Calculated results with some random noise added

A single Al atom replacing Ti and Na on the Sr sublattice on neighbouring sites in tetragonal SrTiO3 (space group I4/mcm) was studied in approximate HSE06 (remark: sensitive to the host's soft mode; the perfect host can distort, which the reference lacks; the host may rearrange around Al_Ti–Na_Sr(0)), where its binding energy (positive if they attract) (between neutral defects) equals 0.12 eV.